{"formula": "Ta4O5Mn", "sg": "Pbam", "xc": "ML-r²SCAN", "elastic constant C13 [GPa]": 141}
{"formula": "CaLa5In3", "sg": "P63/mcm", "xc": "ML-r²SCAN", "elastic constant C13 [GPa]": 22}
{"formula": "ZrScTiCu", "sg": "Cmc21", "xc": "ML-r²SCAN", "elastic constant C13 [GPa]": 70}
{"formula": "Hf7Zr9Ge3W7", "sg": "Pnma", "xc": "ML-r²SCAN", "elastic constant C13 [GPa]": 105}
{"formula": "La2CoRhIn4", "sg": "Amm2", "xc": "ML-r²SCAN", "elastic constant C13 [GPa]": 52}
{"formula": "Cd2Mn(AsO4)2", "sg": "P1", "xc": "ML-r²SCAN+U", "elastic constant C13 [GPa]": 65}
{"formula": "La2ZrIr4Si3", "sg": "P-4m2", "xc": "ML-r²SCAN", "elastic constant C13 [GPa]": 123}
{"formula": "CrNiCa", "sg": "P4/nmm", "xc": "ML-r²SCAN", "elastic constant C13 [GPa]": 35}
{"formula": "W3B3C", "sg": "Pnma", "xc": "ML-r²SCAN", "elastic constant C13 [GPa]": 211}
{"formula": "Sc2TaS5", "sg": "P2/c", "xc": "ML-r²SCAN+rVV10", "elastic constant C13 [GPa]": 41}
{"formula": "Dy2PdZn", "sg": "P4/mmm", "xc": "ML-r²SCAN", "elastic constant C13 [GPa]": 62}
{"formula": "CsLiPbS2", "sg": "C2/m", "xc": "ML-r²SCAN+rVV10 and r²SCAN", "elastic constant C13 [GPa]": 13}
{"formula": "Sc3Ni4Al7", "sg": "C2/m", "xc": "ML-r²SCAN", "elastic constant C13 [GPa]": 82}
{"formula": "HfSc4Mg5", "sg": "P4/mmm", "xc": "ML-r²SCAN", "elastic constant C13 [GPa]": 50}
{"formula": "Y4RhGa3", "sg": "Pmm2", "xc": "ML-r²SCAN", "elastic constant C13 [GPa]": 50}
{"formula": "MgPtCuAu", "sg": "Pmmm", "xc": "ML-r²SCAN", "elastic constant C13 [GPa]": 121}
{"formula": "Sr3Sm4O2", "sg": "P-62m", "xc": "ML-r²SCAN", "elastic constant C13 [GPa]": 22}
{"formula": "Sc2Mg2PdPt2Zn", "sg": "P-4m2", "xc": "ML-r²SCAN", "elastic constant C13 [GPa]": 106}
{"formula": "Mg2Be9CdPt3O18", "sg": "R-3c", "xc": "ML-r²SCAN", "elastic constant C13 [GPa]": 118}
{"formula": "Zn7Ga4Al", "sg": "Cmme", "xc": "ML-r²SCAN", "elastic constant C13 [GPa]": 57}
{"formula": "CuSe2Br", "sg": "P21/c", "xc": "ML-r²SCAN+rVV10", "elastic constant C13 [GPa]": 14}
{"formula": "CeMgTcN3", "sg": "P21/m", "xc": "ML-r²SCAN", "elastic constant C13 [GPa]": 104}
{"formula": "P12H24Br2CaN6O7", "sg": "P31", "xc": "ML-r²SCAN+rVV10", "elastic constant C13 [GPa]": 10}
{"formula": "La2InFe2C4", "sg": "Imm2", "xc": "ML-r²SCAN+rVV10", "elastic constant C13 [GPa]": 62}
{"formula": "Ag2CoF8", "sg": "C2/m", "xc": "ML-r²SCAN+U", "elastic constant C13 [GPa]": 39}
{"formula": "C18H12CuN2O2", "sg": "P21/c", "xc": "ML-r²SCAN+rVV10", "elastic constant C13 [GPa]": 13}
{"formula": "SnGe2TeO8", "sg": "Cmmm", "xc": "ML-r²SCAN+U", "elastic constant C13 [GPa]": 131}
{"formula": "Y3In3Ni9As5", "sg": "P3m1", "xc": "ML-r²SCAN", "elastic constant C13 [GPa]": 82}
{"formula": "NdCo4Si4", "sg": "P42/n", "xc": "ML-r²SCAN", "elastic constant C13 [GPa]": 100}
{"formula": "Sr3Mn3PtS2O16", "sg": "Amm2", "xc": "ML-r²SCAN", "elastic constant C13 [GPa]": 52}
{"formula": "Ho3NbO7", "sg": "P21/c", "xc": "ML-r²SCAN", "elastic constant C13 [GPa]": 110}
{"formula": "GdIr4B4", "sg": "P42/nmc", "xc": "ML-r²SCAN", "elastic constant C13 [GPa]": 182}